Values estimated by a neural network for possibly hypothetical materials (not first-principles results).

Q: What does ML-r2SCAN+rVV10 with HSE06 band edges give for As on S's site in Y3AmS6 (P21/m) (remark: further charges may be stable)?
A: The transition level above valence band (0/-1) is 0.80 eV.

Q: What does ML-DD-RSH-CAM give for the S vacancy in Zn4P6N12S (I-43m) (remark: further charges may be stable)?
A: The transition level above valence band (0/-1) is 5.48 eV.

Task: estimate the ML-r2SCAN with HSE06 band edges result for Li on Mg's site in Mg5H30Pt4C6O30 (Cc) (remark: further charges may be stable).
Answer: transition level above valence band (0/-1) 1.44 eV

Q: What does ML-hybrid DFT (HSE06) give for the Li vacancy in C6H6LiNO3S (P21/c) (remark: further charges may be stable)?
A: The transition level above valence band (0/-1) is 0.94 eV.

Task: estimate the ML-hybrid DFT (HSE06) result for O on P's site in Ba3Al2P4 (C2/c) (remark: further charges may be stable).
Answer: transition level above valence band (0/-1) 1.77 eV

Task: estimate the ML-r2SCAN with HSE06 band edges result for the K vacancy in K2CdSi (Cmcm) (remark: further charges may be stable).
Answer: transition level above valence band (0/-1) 0.10 eV

Task: estimate the ML-r2SCAN with HSE06 band edges result for Mg on Si's site in Li2CdSiO4 (Pnma) (remark: further charges may be stable).
Answer: transition level above valence band (0/-1) 1.83 eV

Q: What does ML-hybrid DFT (HSE06) give for Pd at the Sn position in ordered Mg0.5Hg0.5SnAs2 (I-4) (remark: further charges may be stable)?
A: The transition level above valence band (0/-1) is 0.39 eV.

Q: What does ML-hybrid DFT (HSE06) give for P at the S position in BaRh2Ge4S6 (Pbca) (remark: further charges may be stable)?
A: The transition level above valence band (0/-1) is 0.33 eV.

Task: estimate the ML-DD-RSH-CAM result for Li at the Hg position in HgCd2O3 (R-3m) (remark: further charges may be stable).
Answer: transition level above valence band (0/-1) 1.03 eV

Q: What does ML-hybrid DFT (HSE06) give for Al at the S position in SiSeS (P21/c) (remark: further charges may be stable)?
A: The transition level above valence band (0/-1) is 2.27 eV.

Task: estimate the ML-r2SCAN with HSE06 band edges result for Be at the B position in Ba3(BO3)As (P63/mmc) (remark: further charges may be stable).
Answer: transition level above valence band (0/-1) 0.06 eV

Task: estimate the ML-r2SCAN+rVV10 with HSE06 band edges result for a Zn-on-Te antisite defect in ordered Mg0.5Zn0.5Te (P-4m2) (remark: further charges may be stable).
Answer: transition level above valence band (0/-1) 1.92 eV

Task: estimate the ML-r2SCAN with HSE06 band edges result for Al at the In position in AgInO2 (R-3m) (remark: further charges may be stable).
Answer: transition level above valence band (0/-1) 2.28 eV

Task: estimate the ML-r2SCAN+rVV10 with HSE06 band edges result for Li at the Cd position in CdGa4Sb4Se (R3m) (remark: further charges may be stable).
Answer: transition level above valence band (0/-1) 0.02 eV

Q: What does ML-r2SCAN with HSE06 band edges give for Cr at the Ga position in ordered AgGaSe0.5S1.5 (C2) (remark: further charges may be stable)?
A: The transition level above valence band (0/-1) is 1.57 eV.

Q: What does ML-r2SCAN with HSE06 band edges give for O on F's site in Ba3GaF9 (Pna21) (remark: further charges may be stable)?
A: The transition level above valence band (0/-1) is 3.41 eV.

Q: What does ML-DD-RSH-CAM give for the O vacancy in CdGa2O2S2 (R-3m) (remark: further charges may be stable)?
A: The transition level above valence band (0/-1) is 3.34 eV.

Q: What does ML-r2SCAN+rVV10 with HSE06 band edges give for Cs on Ba's site in BaCd2Se2Te (Cmc21) (remark: further charges may be stable)?
A: The transition level above valence band (0/-1) is 0.22 eV.

Task: estimate the ML-hybrid DFT (HSE06) result for Ti at the Al position in AgZnAlTe3 (Cm) (remark: further charges may be stable).
Answer: transition level above valence band (0/-1) 0.98 eV

Task: estimate the ML-hybrid DFT (HSE06) result for N at the O position in C14H8Cl2O2 (P2/c) (remark: further charges may be stable).
Answer: transition level above valence band (0/-1) 2.18 eV

Task: estimate the ML-r2SCAN+rVV10 with HSE06 band edges result for Mg at the In position in ordered In0.5Al0.5Sb (R3m) (remark: further charges may be stable).
Answer: transition level above valence band (0/-1) 0.03 eV

Task: estimate the ML-hybrid DFT (HSE06) result for K at the Ba position in BaSn(PO4)2 (C2/m) (remark: further charges may be stable).
Answer: transition level above valence band (0/-1) 0.61 eV

Task: estimate the ML-r2SCAN+rVV10 with HSE06 band edges result for the Rb vacancy in Rb2MgZr2Se6 (C2/m) (remark: further charges may be stable).
Answer: transition level above valence band (0/-1) 0.09 eV